These calculated values have been blurred a little, so none is exact

Cu2O (Pn-3m), Cr migration by the interstitial mechanism, cuprite, charge +1, unpaired electrons: 5 by approximate HSE06 (remark: The search reached its limit of time before it had tried every likely hop, so a lower path is likelier than usual; In HSE06, in the smaller cell, the end of a hop relaxed to below the form that HSE06's barrier counts from, so that barrier may be too low by about 0.2 eV) => kinetic barrier to long-range diffusion (in all three dimensions) 0.73 eV
ZrSiO4, S_O–V_O pair, q = +2, zircon-type by approximate r2SCAN => migration barrier (in all three dimensions) 2.73 eV
cubic BN, Hf_int, q = +2 by approximate r2SCAN => migration barrier (in all three dimensions) 3.3 eV
AlAs (F-43m), P migration by the interstitial mechanism, zinc-blende, charge +1 by approximate r2SCAN => rate-limiting migration barrier (in all three dimensions) 0.51 eV
wurtzite AlN, Zn_int, q = +2 by approximate r2SCAN => hopping barrier for long-range diffusion (within the (0 0 1) plane) 0.79 eV
WSe2 (P63/mmc), arsenic migration by the interstitial mechanism, bulk 2H, charge +1, unpaired electrons: 2 by approximate HSE06 (remark: r2SCAN's barrier changed by -0.17 eV from the smaller supercell to the larger, so it may not be converged in the cell's size) => migration barrier (within the (0 0 1) plane) 0.11 eV
BAs (F-43m), +1 state of F(i), zinc-blende by approximate r2SCAN (remark: At the lowest form or the saddle a carrier is only weakly bound, and spreads over much of the supercell; The program warned of excitonic_instability at the lowest form or on the highest hop, so an electronic state may not be the lowest) => migration barrier (in all three dimensions) 2.09 eV
MoS2 (P63/mmc), Zn migration by the interstitial mechanism, bulk 2H, charge 0 by approximate r2SCAN => diffusion barrier (within the (0 0 1) plane) 1.24 eV